crystal & symmetry & case & method & remark & result \\
\hline
Hf2GeO6 & P42/mnm & - & ML-r2SCANh & - & ion-clamped dielectric constant 4.15 \\
SrGa$_{2}$As$_{2}$ (strontium gallium arsenide) & No. 10 & O substituting for As, in the growth regime where the defect forms most readily & ML-r2SCAN with HSE06 band edges & further charges may be stable & formation energy with the Fermi level at midgap 2.04 eV \\